Source of all values: a machine-learned model estimating the named method's output, not calculations or measurements. Some random noise has been added.

Within surrogate HSE06, the neutral-state binding energy for a pair of adjacent defects in Ge (Fd-3m) comprising Co at an interstitial site and substitutional Ti on the Ge site comes to 0.9 eV.
[surrogate HSE06] The association energy (energy released on pairing, with all species neutral) for La substituting for Ga next to H substituting for P in zinc-blende GaP is about 1.98 eV.
For the attachment energy (one extra neutral interstitial joining a neutral cluster, positive if bound) for interstitial Ni trapped by a vacancy decorated with two Te on adjacent substitutional sites in Ge (Fd-3m), the surrogate HSE06 value is about 2.30 eV.
The entry for the nearest-neighbour pair of N at a site normally held by O and the Se-on-O substitution in monoclinic HfO2 records the surrogate HSE06 neutral-pair binding energy as about 0.3 eV.
Density functional theory with surrogate HSE06 puts the neutral complex binding energy for the nearest-neighbour pair of the Mo interstitial and a single H interstitial in fluorite CaF2 at 1.33 eV.
The surrogate r2SCAN data give the relaxed adhesion energy (work per area to split the interface, minimized over which surface keeps the impurity) for wurtzite-type ZnO(10-10) coated with Pt(001), with 7.2 S atoms per square nanometre at the boundary (remark: not checked against measurements) as about 0.21 J/m².
The relaxed separation work (lower of the values for leaving the impurity on the film or on the substrate) for W(110) bonded to aluminium diboride-type ScB2(10-11) with N at 8.4 atoms per nm² in between (remark: this method has passed no lab check, and failed one on pairs that react), according to surrogate r2SCAN+rVV10, is 3.4 J/m².
At the surrogate HSE06 level, the pair binding energy for O substituting for Si paired with a single La atom replacing Si at nearest-neighbour distance in silicon (remark: all defects neutral) is 3.90 eV.
For one Be atom in place of a host Si atom and As at a site normally held by Si side by side in SiGe, surrogate HSE06 gives the defect-pair binding energy (all species neutral, positive for attraction) as 1.5 eV.
The interstitial binding energy (relative to the existing neutral cluster and a distant neutral interstitial, positive if bound) for silicon containing a single F interstitial attached to the vacancy-centred Ge3V cluster, according to surrogate HSE06, is about 2.87 eV.
The surrogate HSE06 result for the pair binding energy (neutral charge states, negative if unbound) of the nearest-neighbour configuration of one Br atom in place of a host Te atom and As occupying one Cd site in CdTe (F-43m) is about 0.62 eV.
Within surrogate HSE06, the pairing energy (isolated neutral defects minus neutral pair, positive if bound) for one Cr atom adsorbed on the sheet next to C on the Se sublattice in monolayer MoSe2 comes to 2.1 eV.
In surrogate r2SCAN, the segregation energy (best interface site versus semiconductor bulk, negative values favour pile-up) associated with P on a host lattice site at the interface that Ge(001) forms with Sc5Pb3 (remark: an idealized interface) is -1.52 eV.
Our surrogate HSE06 estimate of the pair dissociation energy (energy needed to split the neutral pair into isolated neutral defects) for the F_O substitutional defect and an interstitial Pd atom side by side in θ-Al2O3 is 0.77 eV.
For the solute segregation energy (energy with the dopant at its preferred interface site less that with it in the semiconductor) for one Co atom in an interstitial position at the Si(001) face beneath a layer of NbC (remark: an idealized interface), the surrogate r2SCAN value is about -3.2 eV.
Within the surrogate r2SCAN+rVV10 approximation, the relaxed separation energy per unit area for Cd(0001) on B-ended aluminium diboride-type AlB2(0001) with 11.0 atoms/nm² of N where the two meet (remark: this method has passed no lab check, and failed one on pairs that react) takes the value 0.8 J/m2.
